Neural-network predictions for materials that may not exist:

Calculations on a-Y0.7Al0.3O1.09N0.27 in contact with GaAs with ML-r²SCAN with hybrid band edges (remark: a learned potential made the glass; this method failed a lab check) yield an electron barrier height of 1.66 eV.